{"formula": "BaMg2Se4Tl2", "sg": "C2/m", "xc": "ML-r²SCAN with spin–orbit coupling", "valence spin splitting [meV]": 0.0}